According to ML-r²SCAN+U, V6Sc4Ca3O24 (#1) has a predicted electronic band gap of 3.29 eV.